# Properties predicted by machine learning for known or invented materials (not simulated directly)

ML-DFT-r2SCAN gives the a-Al2O3/Nb3V interface (remark: a learned potential made the glass) a unrelaxed work of separation of 2.93 J/m². ML-DFT-HSE06 predicts that monoclinic Cd3O2F2 (P21/c, monoclinic) has an electronic permittivity of 3.59. ML-DFT-r2SCAN gives a cubic ScRh2Zn(210) slab (Fm-3m, cubic) a work function of 3.92 eV. ML-DFT-r2SCAN gives an orthorhombic Ba6MgZn5(010) slab (Cmmm, orthorhombic) a work function of 2.64 eV. ML-DFT-r2SCAN gives a hexagonal SrRhZn4(11-20) slab (P-6m2, hexagonal) a surface energy of 0.99 J/m2. ML-DFT-r2SCAN gives SiScMgON glass (16.3 at.% Si, 16.7 at.% Sc, 6.8 at.% Mg, 51.8 at.% O and 8.4 at.% N) (remark: a learned potential made the glass) a formation energy of -2.96 eV/atom. ML-DFT-r2SCAN predicts that a triclinic Li6Ru2O7(01-1) slab (P-1, triclinic) has a work function of 3.27 eV. ML-r²SCAN+U predicts that monoclinic Mn2MoF7 (Cc, monoclinic) (T = 300 K) has an isotopically pure lattice thermal conductivity of 1.86 W/(m K). ML-r²SCAN+rVV10 predicts that an I4/mcm Ir3Si(001)/Fm-3m GeTe(100) junction (remark: this method failed a lab check) has a work of separation of 3.04 J/m². ML-r²SCAN+rVV10 with HSE06 band edges gives I4/m Ti4O5(100) on P63/mmc BN(0001) (remark: this method failed a lab check) an electron barrier of 1.40 eV. ML-r²SCAN+rVV10 gives the monolayer GeSe/Nb(110) interface a unrelaxed work of separation of 4.53 J/m². ML-r²SCAN+rVV10 gives Ta-Al-O glass (cation ratio Ta:Al = 80:20) (remark: a learned potential made the glass) a Young's modulus of 93 GPa.